## InP/ZnSe on Zn0.625Cd0.375S0.125Se0.875(110)
ML-HSE06+SOC results
remark: this method failed a lab check
electron barrier from the first layer into the second: 0.11 eV

## In0.5Ga0.5As0.1875P0.8125/Al0.25Ga0.75As0.625P0.375 on Ge(110)
ML-HSE06+SOC results
remark: this method failed a lab check
electron barrier from the first layer into the second: 0.21 eV

## interface of Mg0.375Cd0.0625Zn0.5625O with AlGaN (93.75% Al), pseudomorphic on GaN(0001)
ML-HSE06+SOC results
remark: this method failed a lab check
electron barrier from the first layer into the second: 1.28 eV

## interface of GaAsP (56.25% P) with GaAsP (43.75% P), pseudomorphic on GaP(001)
ML-HSE06+SOC results
remark: this method failed a lab check
electron barrier from the first layer into the second: 0.00 eV

## interface of SiGe (31.25% Ge) with SiGe (75% Ge), pseudomorphic on Ge(110)
ML-HSE06+SOC results
remark: this method failed a lab check
electron barrier from the first layer into the second: 0.25 eV

## interface of GaSb with In0.5Ga0.5As0.9375P0.0625, pseudomorphic on InP(001)
ML-HSE06+SOC results
remark: this method failed a lab check
electron barrier from the first layer into the second: -0.82 eV

## interface of InAlAs (75% In) with AlGaSb (75% Al), pseudomorphic on GaAs(110)
ML-HSE06+SOC results
remark: this method failed a lab check
electron barrier from the first layer into the second: 0.18 eV

## interface of AlSb with InAlSb (37.5% In), pseudomorphic on InP(001)
ML-HSE06+SOC results
remark: this method failed a lab check
electron barrier from the first layer into the second: -0.02 eV